Estimates for ideal, clean interfaces

Formula, Functional, Remark, Work of separation [J/m²]
Ta(110) on MoO2(010) (tugarinovite structure), surrogate r2SCAN+rVV10, "this method has passed no lab check, and failed one on pairs that react", 3.86
CoAl(110)/GaN(11−20) (wurtzite structure) interface, surrogate r2SCAN+rVV10, this method failed its lab check, 2.09
PaAs2(001)/Ti3AlC(100) junction, surrogate r2SCAN+rVV10, -, 3.98
Ca(001) on Mo-ended Mo3Si(110) (A15 structure), surrogate r2SCAN+rVV10, "this method has passed no lab check, and failed one on pairs that react", 2.32
TiRu(100)/Bi2O2Te(101) junction, surrogate r2SCAN+rVV10, this method failed a lab check: work of separation, 3.01
Pt(100)/Co2MnSn(100) junction, surrogate r2SCAN+rVV10, -, 5.12
Nb3Pt(111)/MnPd(110) junction, surrogate r2SCAN+rVV10, -, 3.59
VTc(100)/NiAs(10-10) junction, surrogate r2SCAN+rVV10, -, 3.91
P42/mnm CrO2(110) on Fm-3m Ni(110), surrogate r2SCAN+rVV10, -, 1.8
W2C(101)/CsAgO(110) junction, surrogate r2SCAN+rVV10, this method failed a lab check: work of separation, 0.89
Im-3m Cr(110) on R32 Ni3Se2(10-11), surrogate r2SCAN+rVV10, -, 2.48
BiSe2(100)/Sb2Se3(100) junction, surrogate r2SCAN+rVV10, -, 0.45